Calculated results with some random noise added

## Si-I, C at a site normally held by Si directly beside the S-on-Si substitution
approximate HSE06 results
binding energy (positive if they attract) (C_Si(0) + S_Si(0) → C_Si–S_Si(0)): 0.87 eV

## monoclinic ZrO2, C_O-Sr_Zr complex
approximate HSE06 results
remark: C_O–Sr_Zr(+4) is lower with its parts further apart; the host may rearrange around C_O–Sr_Zr(+4); C_O–Sr_Zr(+4) may not be converged; C_O(+6) may not be converged; the host may rearrange around Sr_Zr(+2)
binding energy evaluated at the host's own trapped hole's level: 0.07 eV

## zinc-blende InP, nearest-neighbor pair of a phosphorus vacancy and carbon substituting for phosphorus
approximate HSE06 results
Fermi-level-dependent binding energy at the valence band's top: 0.91 eV

## quartz (SiO2) [P3221], nearest-neighbour configuration of Zr occupying one Si site and substitutional Sn on the Si site
approximate HSE06 results
energy lowering upon pairing, Sn_Si(0) + Zr_Si(0) → Sn_Si–Zr_Si(0): -0.36 eV

## Hf0.5Zr0.5O2 in hafnia's polar orthorhombic form, with Hf and Zr in alternate (001) planes, Y-on-Hf substitution and Ta occupying one Hf site on neighbouring sites
approximate HSE06 results
remark: some electrons of Ta_Hf–Y_Hf(-5) may be the host's own; Ta_Hf–Y_Hf(-5) may not be converged; some electrons of Ta_Hf(-4) may be the host's own
binding energy for E_F pinned at the conduction band's bottom: -0.42 eV

## bixbyite In2O3, substitutional N on the O sublattice beside Ga replacing an In atom
approximate HSE06 results
energy gain upon Ga_In(0) + N_O(+3) → Ga_In–N_O(+3): 0.9 eV

## wurtzite AlN, Ca_Al-Mg_Al complex
approximate HSE06 results
binding energy (positive if they attract) (between neutral defects): 0.63 eV

## wurtzite GaN, 1NN complex of the Mg-on-Ga substitution with S substituting for N
approximate HSE06 results
binding energy for all-neutral constituents: 3.54 eV

## tetragonal SrTiO3, complex of a Fe atom occupying a Ti site and a V_O vacancy
approximate HSE06 results
remark: sensitive to the host's soft mode; the perfect host can distort, which the reference lacks
binding energy with pair and constituents neutral: 3.04 eV

## α-Al2O3 [R-3c], Ga on Al's site next to N on O's site
approximate HSE06 results
complex binding energy with E_F at mid-gap: 0.31 eV

## 4H-SiC [P63mc], C_Si-Si_C pair
approximate HSE06 results
binding energy with pair and constituents neutral: 2.3 eV

## beta-Si3N4, first-neighbour pair formed by P at a site normally held by Si and one O atom in place of a host N atom
approximate HSE06 results
complex binding energy with E_F at the valence band's top: -1.18 eV